Surrogate-model predictions

## NiZn contact to Si (111)
ML-r2SCAN meta-GGA results
interface energy: 0.07 J/m²

## Fe on α-Ga2O3(0001)
ML-r2SCAN meta-GGA results
interface energy: 3.31 J/m²

## MgRh contact to InAlAs<sub>2</sub> (001)
ML-r2SCAN meta-GGA results
interface energy: 0.15 J/m²

## CuGa<sub>2</sub> contact to GaAs (001)
ML-r2SCAN meta-GGA results
interface energy: 0.75 J/m²

## TaPd<sub>3</sub> contact to Si (001), with Ag segregated at the interface
ML-r2SCAN meta-GGA results
interface energy: 0.34 J/m²

## ScB12 on BeTe(001)
ML-r2SCAN meta-GGA results
interface energy: 1.51 J/m²

## Be<sub>4</sub>B contact to c-BN (110)
ML-r2SCAN meta-GGA results
interface energy: 3.58 J/m²

## Pd contact to AlGaN<sub>2</sub> (10-10)
ML-r2SCAN meta-GGA results
interface energy: 1.35 J/m²

## HfB2 on GaN(000-1)
ML-r2SCAN meta-GGA results
interface energy: 0.14 J/m²

## HfSn on ZnS(110)
ML-r2SCAN meta-GGA results
interface energy: -0.06 J/m²

## Hf3Ge2 on GaN(000-1)
ML-r2SCAN meta-GGA results
interface energy: 0.35 J/m²

## VSn<sub>2</sub> contact to InAs (001)
ML-r2SCAN meta-GGA results
interface energy: 0.67 J/m²

## SrVO<sub>3</sub> contact to 4H-SiC (0001)
ML-r2SCAN meta-GGA results
interface energy: -1.94 J/m²

## ZrCr<sub>2</sub> contact to diamond (111)
ML-r2SCAN meta-GGA results
interface energy: 2.71 J/m²

## ScNiGa<sub>2</sub> contact to AlGaN<sub>2</sub> (0001)
ML-r2SCAN meta-GGA results
interface energy: 0.47 J/m²

## Ni<sub>2</sub>Ge contact to AlAs (001)
ML-r2SCAN meta-GGA results
interface energy: 1.15 J/m²

## Ti<sub>3</sub>Cu<sub>4</sub> contact to 4H-SiC (0001)
ML-r2SCAN meta-GGA results
interface energy: 1.10 J/m²

## ZrNi2Si2 on InP(001)
ML-r2SCAN meta-GGA results
interface energy: 0.62 J/m²

## ZrNi on diamond(110)
ML-r2SCAN meta-GGA results
interface energy: 3.25 J/m²

## VPd<sub>3</sub> contact to Ga<sub>2</sub>AsSb (001)
ML-r2SCAN meta-GGA results
interface energy: 0.00 J/m²

## SrSi on O-terminated diamond(001)
ML-r2SCAN meta-GGA results
interface energy: -4.04 J/m²

## HfNi2Si2 on AlAs(001)
ML-r2SCAN meta-GGA results
interface energy: 1.21 J/m²

## ZrRh<sub>3</sub> contact to β-Ga<sub>2</sub>O<sub>3</sub> (100)
ML-r2SCAN meta-GGA results
interface energy: 0.00 J/m²

## HfGe2 on Si(110)
ML-r2SCAN meta-GGA results
interface energy: 0.73 J/m²

## Hf<sub>5</sub>Sn<sub>3</sub> contact to Si (111)
ML-r2SCAN meta-GGA results
interface energy: 0.28 J/m²

## HfRh<sub>3</sub> contact to AlN (000-1)
ML-r2SCAN meta-GGA results
interface energy: 2.03 J/m²

## TiSi<sub>2</sub> contact to F-terminated diamond (001)
ML-r2SCAN meta-GGA results
interface energy: -2.49 J/m²

## HfRu on In2AsP(001)
ML-r2SCAN meta-GGA results
interface energy: 0.67 J/m²

## YAu on AlAs(001)
ML-r2SCAN meta-GGA results
interface energy: -0.16 J/m²

## Ru<sub>2</sub>B<sub>3</sub> contact to InAlP<sub>2</sub> (001)
ML-r2SCAN meta-GGA results
interface energy: 1.14 J/m²

## AuGa2 on GaN(10-10)
ML-r2SCAN meta-GGA results
interface energy: 1.20 J/m²

## Ni4B3 on 4H-SiC(000-1)
ML-r2SCAN meta-GGA results
interface energy: 1.67 J/m²